Machine-learning estimates, not calculations

formula; space group; system; method; result
h-BN; P63/mmc; substitutional Y on the B site adjacent to substitutional Br on the N site; estimated DFT-HSE06; E_bind (neutral defects, positive = bound) 1.17 eV
beta-Ga2O3; -; interstitial F adjacent to substitutional C on the O site; ML-DFT-HSE06; E_bind (Fermi level at the conduction band minimum, positive = bound) -0.1 eV
zinc-blende InP; -; substitutional Y on the In site adjacent to substitutional C on the P site; ML-predicted DFT-HSE06; E_bind (Fermi level at the valence band maximum, positive = bound) 0.15 eV
monoclinic O2Zr; P21/c; substitutional S on the O site adjacent to substitutional La on the Zr site; ML-predicted DFT-HSE06; E_bind ((La_Zr-S_O)′ formed from La_Zr′ + S_O×, positive = bound) 0.35 eV